Within ML-DFT-r2SCAN, Au2 Na10 O11 Se2 Sn4 (P$\bar{3}$1m) is found to have a G-modulus of 30.0 GPa.
Within ML-DFT-r2SCAN, a MoB/ZnTe(001) Schottky junction is found to have an energy per unit interface area of 1.98 J m-2.